Machine-learning estimates, not calculations

We ran ML-estimated r2SCAN+rVV10 on neodymium(0001) (P63/mmc) grown on chromium tribromide (0001) (R-3) (remark: this method failed a lab check: work of separation) and found that its work of separation is 1.1 J/m².